Surrogate-model predictions for possibly hypothetical materials.

With ML-r²SCAN with hybrid band edges, we obtain for amorphous Sr0.6Ta0.4O1.6 on InAs (remark: a learned potential made the glass; this method failed a lab check) an electron tunneling barrier of 3.30 eV.

Calculations on the Mg(0001)/MgGa<sub>2</sub>O<sub>4</sub>(001) (spinel structure) interface with ML-r²SCAN+rVV10 (remark: this method failed a lab check) yield a work of interfacial separation per unit area of 0.84 J/m².

With ML-r2SCAN, we obtain for Pt<sub>8</sub>Zn<sub>2</sub>Sb (space group C2/m) a plasma frequency of 3.46 eV.

With ML-r2SCAN, we obtain for the (011) surface of K2AgVS4 (space group Fddd) an IP of 4.45 eV.

With ML-PBEsol, we obtain for LaPd<sub>6</sub>ThS<sub>8</sub> (space group Pm-3) a modulus of rigidity (G) of 36.6 GPa.

Calculations on the In<sub>0.125</sub>Ga<sub>0.875</sub>As–In<sub>0.6875</sub>Al<sub>0.25</sub>Ga<sub>0.0625</sub>As heterointerface on GaAs(001) with ML-HSE06+SOC (remark: this method failed a lab check) yield a valence band offset ΔE<sub>v</sub> (positive if lower in In<sub>0.6875</sub>Al<sub>0.25</sub>Ga<sub>0.0625</sub>As) of -0.05 eV.

With ML-r²SCAN+rVV10, we obtain for a ThOTe(001)/tetragonal PbTiO<sub>3</sub>(210) stack (remark: this method failed a lab check) an interface separation energy of 0.53 J/m².

Calculations on a (010)-oriented surface of CaWON<sub>2</sub> (space group P1) (from the bulk band edges) with ML-HSE06 yield an IP of 5.55 eV.

With ML-r²SCAN+rVV10, we obtain for Li<sub>3</sub>TbTe<sub>3</sub> (space group R-3) an isotope-pure κ<sub>ph</sub> at T = 300 K, averaged over directions (BTE, r2SCAN) of 2.39 W m⁻¹ K⁻¹.

Calculations on the CaHf<sub>0.75</sub>Sn<sub>0.25</sub>O<sub>3</sub>–LaAl<sub>0.5</sub>Y<sub>0.5</sub>O<sub>3</sub> heterointerface on PbSnO<sub>3</sub>(001) with an ML model of a dielectric-dependent hybrid+SOC (remark: this method failed a lab check) yield a valence band offset ΔE<sub>v</sub> (positive if lower in LaAl<sub>0.5</sub>Y<sub>0.5</sub>O<sub>3</sub>) of -0.51 eV.

With ML-r2SCAN, we obtain for SiGe(001) covered by AuCu an energy per unit interface area of 0.64 J/m².

Calculations on CdZr2O5 (space group C2/c) with ML-GW (G₀W₀@r²SCAN) yield an estimated E<sub>gap</sub> of 5.37 eV.

With ML-HSE06, we obtain for HgBeTe2 (space group I-42d) an E<sub>form</sub> of -0.36 eV atom⁻¹.

Calculations on a-InGeSe (atomic ratio In:Ge:Se = 42:41:17) with ML-r²SCAN+rVV10 (remark: a learned potential made the glass) yield a dens. of 5.95 g/cc.

Calculations on a-Al–Zn–Ti–O (21.3 at.% Al, 14.6 at.% Zn, 5.8 at.% Ti and 58.2 at.% O) with ML-r²SCAN+rVV10 (remark: a learned potential made the glass) yield a formation energy per atom (E<sub>form</sub>) of -2.76 eV atom⁻¹.

With ML-r2SCAN, we obtain for a (-113)-oriented surface of HfSnMoTe<sub>6</sub> (space group P-1) an E<sub>vac</sub> − E<sub>F</sub> of 4.98 eV.

Calculations on a neutral N vacancy in Ba2TaN3 (space group C2/c) (N-rich) with ML-r2SCAN yield a formation enthalpy of 3.68 eV.

With ML-HSE06, we obtain for GdYGaFeO<sub>6</sub> (space group P-1) (remark: without LO-TO splitting) a highest Γ-point phonon frequency of 690 1/cm.

Calculations on the a-SiO<sub>2</sub>/a-HfO<sub>2</sub> interface with Sm–P oxide interlayer (cation ratio 75:25) with ML-r2SCAN (remark: a learned potential made the glass; this method failed a lab check; the HfO2 is largely crystalline) yield a ΔV<sub>T</sub> of -0.427 V.

Calculations on a-Sr–Si–Ta–O (18.4 at.% Sr, 12.6 at.% Si, 7.3 at.% Ta and 61.8 at.% O) with ML-HSE06 (remark: a learned potential made the glass) yield an estimated bandgap energy with band tails included of 5.20 eV.

With ML-HSE06, we obtain for ordered Ba<sub>0.5</sub>Ca<sub>0.5</sub>LaOF<sub>3</sub> (space group Pmma) an estimated E<sub>gap</sub> of 6.04 eV.

With ML-r²SCAN+rVV10, we obtain for Al<sub>36</sub>RuTe<sub>18</sub>Se<sub>17</sub> (space group P3m1) an E<sub>form</sub> of -0.62 eV atom⁻¹.

With ML-HSE06, we obtain for HgGe<sub>3</sub>As<sub>5</sub>W<sub>2</sub>S<sub>8</sub> (space group P1) an estimated E<sub>gap</sub> of 1.01 eV.

With ML-HSE06+SOC, we obtain for the Al<sub>0.8125</sub>Ga<sub>0.1875</sub>As–Cd<sub>0.625</sub>Mg<sub>0.375</sub>S heterointerface on Zn<sub>0.375</sub>Cd<sub>0.625</sub>Se(001) (remark: this method failed a lab check) a conduction band offset ΔE<sub>c</sub> (positive if lower in Al<sub>0.8125</sub>Ga<sub>0.1875</sub>As) of -0.44 eV.